Approximate values from a learned model for real and hypothetical materials (not first-principles results)

Calculations on In12Re13Y8 in R-3m with ML-DFT-r2SCAN yield an atomic volume of 20.6 Å³ per atom.

With ML-DFT-r2SCAN, we obtain for InS2Ta in P-6m2 an rms band velocity at the Fermi level of 5.67 ×10⁵ m/s.

Calculations on NbOIBr2 in C2 with ML-r2SCAN+rVV10 yield a density of states effective mass for electrons of 7.0 m0.

With ML-r2SCAN+rVV10, we obtain for La2CoInSb in P4/mmm a L* (CIELAB colour) of 75.0.